{"compound": "orthorhombic Y6Ga2SiGe3O20", "space_group": "Cmc2_1, orthorhombic", "method": "ML-DFT-PBEsol", "G [GPa]": 64}
{"compound": "monoclinic Y4AlGaAu12", "space_group": "C2/m, monoclinic", "method": "ML-DFT-r2SCAN", "estimated bandgap energy [eV]": 0.00}
{"compound": "monoclinic C14H15BrN2", "space_group": "P2_1, monoclinic", "method": "ML-r²SCAN+rVV10", "effective mass of a hole (m*h) [mₑ]": 7.9}
{"compound": "rhombohedral Li6CuZn12", "space_group": "R-3, rhombohedral", "method": "ML-r²SCAN+rVV10", "G [GPa]": 35.1}
{"compound": "amorphous Zr59W29Al12", "method": "ML-DFT-r2SCAN", "remark": "a learned potential made the glass; the modulus is about 15% above a fully relaxed glass's", "modulus of elasticity [GPa]": 97}
{"compound": "hexagonal CdSe (10-10) covered by CrB (111)", "method": "ML-r²SCAN+rVV10", "remark": "this method failed a lab check", "work of separation [J/m2]": 1.10}
{"compound": "AlxGa1−xAs (x = 0.625)/In0.5625Al0.4375As0.0625P0.9375 heterojunction, coherently strained to (001)-oriented GaAs0.9375P0.0625", "method": "ML-HSE06 with spin–orbit coupling", "remark": "this method failed a lab check", "valence band offset of Al0.625Ga0.375As with respect to In0.5625Al0.4375As0.0625P0.9375 [eV]": 0.31}
{"compound": "cubic BaCd3S4", "space_group": "P-43m, cubic", "system": "copper in an interstitial position (Cu_i)", "method": "an ML model of the study of a defect (r²SCAN+rVV10, against HSE06's band edges)", "remark": "further charges may be stable", "mid-gap defect formation energy in the most favourable chemical-potential limit [eV]": 0.48}